1. P6$_3$/mcm Zr$_5$Al$_3$C(0001)/C2/m As$_2$Te$_3$(001) junction: ML-r²SCAN+rVV10 (remark: this method failed a lab check) work of interfacial separation 2.95 J/m²
2. Zn2SBrClO (P-1): ML-HSE predicted bandgap energy 3.64 eV
3. Cu3Au(111) on WO3(−101) (monoclinic tungsten trioxide structure): ML-r²SCAN+rVV10 with HSE06 band edges n-type Schottky barrier 0.03 eV
4. bilayer AuSe: ML-r²SCAN+rVV10 (remark: this method failed a lab check) interlayer separation energy 0.400 J/m²
5. amorphous Nb66In22W12 oxide: ML-r²SCAN+rVV10 (remark: a learned potential made the glass) formation energy relative to the pure elements -2.59 eV atom⁻¹
6. Cs$_6$K$_6$Lu$_8$Ru$_3$O$_{23}$ (C222$_1$): ML-r²SCAN effective mass of electrons 16.6 m₀
7. NbIr on a SiGe(001) substrate: ML-r²SCAN interfacial energy 0.45 J/m²
8. Ca$_6$SiGe$_2$ (P4mm): ML-GGA-PBEsol bulk modulus 37.3 GPa
9. BiCuTe (P2$_1$3), (201) facet: ML-r²SCAN surface energy per unit area 0.34 J/m²
10. Cu$_3$MoO$_3$ (P-1), (010) facet: ML-r²SCAN adsorption energy of NH$_3$ calculated with the r²SCAN functional -1.02 eV
11. F-43m GaN(110)/Fm-3m Ir$_2$P(110) junction, coincidence cell 4: ML-r²SCAN+rVV10 (remark: this method failed a lab check) work of interfacial separation 2.40 J/m²
12. Pd8Ga2Ba (P4/mmm): ML-r²SCAN formation energy per atom -0.49 eV atom⁻¹